Within ML-HSE06, amorphous Si₀.₄₄Y₀.₃₇La₀.₁₉O₁.₇₂ (remark: a learned potential made the glass) is found to have a predicted gap with tail states of 5.67 eV.
Bi2GeO6 (C2/m) was studied in ML-r2SCAN and HSE06, where its electronic permittivity equals 5.64.